# Machine-learning estimates (not calculations)

When SrCoRuO5 [C2/c] is calculated with ML-r²SCAN, the estimated band gap is 0.4 eV.
When KAuNpS3 [C2/m] is calculated with ML-r2SCAN+rVV10, the estimated band gap is 0.8 eV.